1. YZr2Si6 [P6/mmm]: ML-r²SCAN volume 18 Å³/atom
2. Ti7Co2Pt2 [Imm2]: ML-r²SCAN interband ε<sub>2</sub> at 5 eV 10
3. Sr<sub>3</sub>Mg<sub>3</sub>Te<sub>5</sub>Mo<sub>2</sub>O<sub>15</sub> [P2<sub>1</sub>/m, no. 11]: ML-r²SCAN birefringence magnitude 0.39
4. LaEuO<sub>3</sub> [R-3, no. 148], at 300 K: ML-r²SCAN LTC along the c-axis 5 W/m-K
5. BiC2SbO8 [Cmmm]: ML-HSE06 predicted smallest direct gap including spin–orbit coupling (SOC) 3.4 eV
6. HgBrCl [C2/m]: ML-r2SCAN+rVV10 predicted smallest direct gap including spin–orbit coupling (SOC) 2.7 eV
7. Pr3Ni4Ge4 [Immm]: ML-r²SCAN real relative permittivity (n² − k²) at 633 nm -1
8. InTa<sub>3</sub>N<sub>6</sub> [P2<sub>1</sub>/m, no. 11]: ML-r²SCAN minimal lattice thermal conductivity (k<sub>min</sub>) 1.2 W/m-K